Surrogate-model predictions

{"formula": "P42/mnm V8N(100) on I-42d AgInTe2(001)", "xc": "estimated r²SCAN+rVV10", "remark": "this method failed a lab check: work of separation", "work of separation [J/m²]": 2.38}
{"formula": "hexagonal ZnS(0001)A/trigonal SnSe2(0001)", "xc": "estimated r²SCAN+rVV10", "work of separation [J/m²]": 0.18}
{"formula": "Pm-3m HoTl(110) on Fd-3m Ge(100)", "xc": "estimated r²SCAN+rVV10", "remark": "this method failed a lab check: work of separation", "work of separation [J/m²]": 1.94}
{"formula": "L10 MnPt(101)/hexagonal SrIn2P2(0001)", "xc": "estimated r²SCAN+rVV10", "remark": "this method failed a lab check: work of separation", "work of separation [J/m²]": 2.15}
{"formula": "cubic FeNi3(100)/monoclinic Ta2O5(110)", "xc": "estimated r²SCAN+rVV10", "remark": "this method failed a lab check: work of separation", "work of separation [J/m²]": 1.55}
{"formula": "Pnma TiB(001) on R-3c Ti2O3(0001)", "xc": "estimated r²SCAN+rVV10", "work of separation [J/m²]": 3.05}
{"formula": "cubic SrPd2(111)/TiSi2(001) [Fddd]", "xc": "estimated r²SCAN+rVV10", "work of separation [J/m²]": 2.31}
{"formula": "orthorhombic KO(110)/orthorhombic BaCu2Se2(001)", "xc": "estimated r²SCAN+rVV10", "work of separation [J/m²]": 0.88}
{"formula": "L12 ScRh3(100)/hexagonal AuSn(10-10)", "xc": "estimated r²SCAN+rVV10", "work of separation [J/m²]": 2.81}
{"formula": "Fm-3m YH2(110) on I-42m Cu2ZnGeS4(110)", "xc": "estimated r²SCAN+rVV10", "remark": "this method failed a lab check: work of separation", "work of separation [J/m²]": 2.52}
{"formula": "tetragonal Nb4O5(100)/tetragonal BiOBr(001)", "xc": "estimated r²SCAN+rVV10", "remark": "this method failed a lab check: work of separation", "work of separation [J/m²]": 0.75}
{"formula": "Ru(0001) in contact with CaWO4(001)", "xc": "estimated r²SCAN+rVV10", "remark": "this method failed a lab check: a work of adhesion's change between two substrates", "work of separation [J/m²]": 0.94}
{"formula": "orthorhombic SrNbO3(010)/fcc Al(110)", "xc": "estimated r²SCAN+rVV10", "work of separation [J/m²]": 1.91}
{"formula": "Fm-3m Cu(111) on P42/nmc HgI2(001)", "xc": "estimated r²SCAN+rVV10", "remark": "this method failed a lab check: work of separation", "work of separation [J/m²]": 1.05}
{"formula": "Pm-3m VIr3(110) on P42/mnm SnO2(100)", "xc": "estimated r²SCAN+rVV10", "remark": "this method failed a lab check: work of separation", "work of separation [J/m²]": 2.49}
{"formula": "Pm-3m HoTl(110) on Cmcm BaPd(111)", "xc": "estimated r²SCAN+rVV10", "work of separation [J/m²]": 1.61}